# A fitted model's guesses (not first-principles results)

| Formula | Symmetry | Theory | Formation energy [eV/atom] |
|---|---|---|---|
| orthorhombic SrSi | P2_12_12_1, orthorhombic | ML-r2SCAN | -0.49 |